Machine-learning estimates, not calculations

crystal  method  remark  work of separation [J/m²]
tetragonal Ti5Se4(110) on top of tetragonal Y2Ge2O7(001)  ML-estimated r2SCAN+rVV10  this method failed a lab check: work of separation  1.05
Y(0001) coating on IrO2(101) (rutile type)  ML-estimated r2SCAN+rVV10  this method has passed no lab check, and failed one on pairs that react  5.82
Fm-3m Rh2P(111) on P-6m2 WN(10-10)  ML-estimated r2SCAN+rVV10  -  1.95
tetragonal Sr4As2O(101) on top of hexagonal MoS2(0001)  ML-estimated r2SCAN+rVV10  -  0.67
tetragonal V5Si3(100) on top of tetragonal Mo5Si3(100)  ML-estimated r2SCAN+rVV10  -  5.93
Pm-3m ZrRh3(111) on Im-3m Na(110)  ML-estimated r2SCAN+rVV10  -  1.51
cubic ScPt(110) on top of cubic MgAu(111)  ML-estimated r2SCAN+rVV10  -  2.04
tetragonal IrO2(110) on top of cubic YIr2(111)  ML-estimated r2SCAN+rVV10  -  3.95
orthorhombic PdGe(011) on top of tetragonal YSi2(001)  ML-estimated r2SCAN+rVV10  -  1.77
tetragonal Y2BiO2(001) on top of cubic VN(100)  ML-estimated r2SCAN+rVV10  -  1.99
cubic GeTe(100) on top of tetragonal LaSF(101)  ML-estimated r2SCAN+rVV10  -  0.95
cubic KI(110) on top of tetragonal AlInP2(100) [zincblende (110)]  ML-estimated r2SCAN+rVV10  -  0.35
Fd-3m C(110) on I-42d AgAlTe2(110)  ML-estimated r2SCAN+rVV10  -  1.6
Co(0001) coating on MoB(110) (α-MoB type)  ML-estimated r2SCAN+rVV10  this method has passed no lab check, and failed one on pairs that react  4.13
Pm-3m CsBr(110) on Fm-3m LiCl(100)  ML-estimated r2SCAN+rVV10  -  0.27
I4/mcm W5Si3(101) on R-3c GaF3(01-12)  ML-estimated r2SCAN+rVV10  this method failed a lab check: work of separation  1.25
cubic ScRh3(110) on top of cubic VIr3(100)  ML-estimated r2SCAN+rVV10  -  5.51
tetragonal Ta2B(001) on top of cubic Rh(110)  ML-estimated r2SCAN+rVV10  -  5.9
tetragonal FePt(100) on top of tetragonal Nb3B2(100)  ML-estimated r2SCAN+rVV10  -  4.57
hexagonal MoN(10-10) on top of cubic Pd3Sn(100)  ML-estimated r2SCAN+rVV10  -  3.31
R-3m Bi4Se3(0001) on P-3m1 PtSe2(0001)  ML-estimated r2SCAN+rVV10  -  0.39
orthorhombic V3B4(110) on top of orthorhombic NiSb2(010)  ML-estimated r2SCAN+rVV10  -  2.05
rhombohedral B13C2(0001) on top of cubic LaRu2(111)  ML-estimated r2SCAN+rVV10  -  4.82
Im-3m Fe(110) on P4/mmm MnIr(101)  ML-estimated r2SCAN+rVV10  -  4.78
cubic Ac(100) on top of hexagonal WSe2(0001)  ML-estimated r2SCAN+rVV10  this method failed a lab check: work of separation  0.99
Hf(0001) coating on RuO2(101) (rutile type)  ML-estimated r2SCAN+rVV10  this method has passed no lab check, and failed one on pairs that react  5.88
hexagonal Pt2Si3(0001) on top of hexagonal Ti2AlC(0001)  ML-estimated r2SCAN+rVV10  -  4.3
tetragonal ZrS(001) on top of tetragonal ZrSiSe(001)  ML-estimated r2SCAN+rVV10  -  1.09
hexagonal SrAg5(10-10) on top of tetragonal CaO2(001)  ML-estimated r2SCAN+rVV10  this method failed a lab check: work of separation  2.78
orthorhombic Ni3B(010) on top of tetragonal TaO2(100)  ML-estimated r2SCAN+rVV10  -  2.41
cubic HfMo2(111) on top of trigonal Ta2N(0001)  ML-estimated r2SCAN+rVV10  -  6.75
tetragonal AlGaAs2(100) [zincblende (110)] on top of cubic ZnAl2O4(110)  ML-estimated r2SCAN+rVV10  -  1.69